Estimates for ideal, clean interfaces

compound; method; remark; work of separation [J/m²]
Pt(100) deposited on CoSi2(111); ML-predicted r²SCAN+rVV10; -; 4.53
Fm-3m BaF2(111) on R-3 CrI3(0001); ML-predicted r²SCAN+rVV10; -; 0.21
InGaO3(10-12) deposited on Ag2SiS3(001); ML-predicted r²SCAN+rVV10; -; 0.52
Pt2Si(101) deposited on cubic C(110); ML-predicted r²SCAN+rVV10; this method failed a lab check: work of separation; 3.55